Predictions of a model fitted to DFT for real and hypothetical materials:

Within ML-r²SCAN+rVV10 with HSE06 band edges, Cmcm CaAg(010) on Amm2 SrNb6O16(010) (remark: this method failed a lab check) is found to have a Schottky barrier Φ_n of 0.01 eV.
a film of fcc Al(111) on β-YSF(10-10) was studied in ML-r²SCAN+rVV10 with HSE06 band edges (remark: this method failed a lab check), where its Schottky barrier Φ_n equals 0.46 eV.
a film of AlB2-type YSi2(10-10) on orthorhombic CaZrO3(010), coincidence cell 2 was studied in ML-r²SCAN+rVV10 with HSE06 band edges (remark: this method failed a lab check), where its Schottky barrier Φ_n equals 1.75 eV.
a film of tetragonal Ta2Ni(110) on monoclinic ZrSe3(001) was studied in ML-r²SCAN+rVV10 with HSE06 band edges (remark: this method failed a lab check), where its Schottky barrier Φ_n equals -0.06 eV.
a film of α-Pt2Si(112) on hexagonal NaO(10-10) was studied in ML-r²SCAN+rVV10 with HSE06 band edges (remark: this method failed a lab check), where its Schottky barrier Φ_n equals 1.91 eV.
a film of cubic ErSb(100) on rhombohedral Ba2PCl(10-14) was studied in ML-r²SCAN+rVV10 with HSE06 band edges (remark: this method failed a lab check; 4f levels left out), where its Schottky barrier Φ_n equals 0.66 eV.
Within ML-r²SCAN+rVV10 with HSE06 band edges, Fm-3m TiN(100) on Pnma CaZrO3(100) (remark: this method failed a lab check) is found to have a Schottky barrier Φ_n of 1.07 eV.
Within ML-r²SCAN+rVV10 with HSE06 band edges, Fddd TiSi2(001) on Amm2 La4O4Se3(110) (remark: this method failed a lab check) is found to have a Schottky barrier Φ_n of 0.49 eV.
Within ML-r²SCAN+rVV10 with HSE06 band edges, a film of C15 YNi2(110) on cubic GaN(110) (remark: this method failed a lab check) is found to have a Schottky barrier Φ_n of 0.90 eV.
Within ML-r²SCAN+rVV10 with HSE06 band edges, a film of fcc Al(110) on α-BiTaO4(010) (remark: this method failed a lab check) is found to have a Schottky barrier Φ_n of 1.22 eV.
Within ML-r²SCAN+rVV10 with HSE06 band edges, Fm-3m Ag(110) on Fddd BaAu2P4(011) (remark: this method failed a lab check) is found to have a Schottky barrier Φ_n of 0.47 eV.
Within ML-r²SCAN+rVV10 with HSE06 band edges, a film of hexagonal YGa2(0001) on orthorhombic SrCaSi(100) (remark: this method failed a lab check) is found to have a Schottky barrier Φ_n of 0.39 eV.
Within ML-r²SCAN+rVV10 with HSE06 band edges, a film of rutile IrO2(100) on tetragonal ZrO2(100) (remark: this method failed a lab check) is found to have a Schottky barrier Φ_n of 2.76 eV.
a film of cubic PtAl(100) on c-BN(110) was studied in ML-r²SCAN+rVV10 with HSE06 band edges (remark: this method failed a lab check), where its Schottky barrier Φ_n equals 2.70 eV.
Im-3m Mo(100) on P-3m1 La2O3(01-11) was studied in ML-r²SCAN+rVV10 with HSE06 band edges (remark: this method failed a lab check), where its Schottky barrier Φ_n equals 1.36 eV.
P4/mmm MnIr(110) on P63/mmc InSe(0001) was studied in ML-r²SCAN+rVV10 with HSE06 band edges (remark: this method failed a lab check), where its Schottky barrier Φ_n equals 0.24 eV.
a film of hexagonal Zn(0001) on orthorhombic ZnSb(010) was studied in ML-r²SCAN+rVV10 with HSE06 band edges (remark: this method failed a lab check), where its Schottky barrier Φ_n equals 0.53 eV.
a film of cubic RuAl(100) on orthorhombic PdSe2(001) was studied in ML-r²SCAN+rVV10 with HSE06 band edges (remark: this method failed a lab check), where its Schottky barrier Φ_n equals 0.24 eV.
Within ML-r²SCAN+rVV10 with HSE06 band edges, a film of delafossite PtCoO2(01-12) on rhombohedral LaAlO3(10-14) (remark: this method failed a lab check) is found to have a Schottky barrier Φ_n of 2.03 eV.
Within ML-r²SCAN+rVV10 with HSE06 band edges, a film of trigonal IrGe4(0001) on cubic SrO(100) (remark: this method failed a lab check) is found to have a Schottky barrier Φ_n of 1.52 eV.
Within ML-r²SCAN+rVV10 with HSE06 band edges, P4/mmm MnIr(112) on Fm-3m LiBr(100) (remark: this method failed a lab check) is found to have a Schottky barrier Φ_n of 2.92 eV.
Within ML-r²SCAN+rVV10 with HSE06 band edges, a film of fluorite-type NiSi2(110) on palmierite-type Ba3V2O8(0001) (remark: this method failed a lab check) is found to have a Schottky barrier Φ_n of 3.85 eV.
a film of 1T-PtTe2(0001) on ferroelectric orthorhombic ZrO2(110) was studied in ML-r²SCAN+rVV10 with HSE06 band edges (remark: this method failed a lab check), where its Schottky barrier Φ_n equals 2.93 eV.
Pbcn W2C(010) on P2/c ScTaO4(010) was studied in ML-r²SCAN+rVV10 with HSE06 band edges (remark: this method failed a lab check), where its Schottky barrier Φ_n equals 1.27 eV.